Estimates for ideal, clean interfaces

P-AuBr(001) with a β-YSF(10-10) overlayer by estimated r2SCAN+rVV10 -> work of separation (WoS) 0.2 J/m^2